Properties predicted by machine learning for known or invented materials (not simulated directly)

- Na3Mn2TiS6 (sodium manganese titanium sulfide) (C2/m, monoclinic): ML-r2SCAN+rVV10 (remark: without LO-TO splitting) highest optical phonon frequency at Γ 328 cm^-1
- Ge5 Si11 (P1, triclinic), substitutional gallium impurity at the germanium site (GaGe), at the defect's most favorable μ limit: ML-r2SCAN with HSE06 band edges (remark: further charges may be stable) formation energy ΔEf with the Fermi level at the center of the bandgap 0.21 eV
- intermetallic BaSrInAl (Amm2, orthorhombic): ML-r2SCAN meta-GGA ωp 2.51 eV
- C9H14GdN3O10 (P-1): ML-r2SCAN+rVV10 bulk modulus B0 25.3 GPa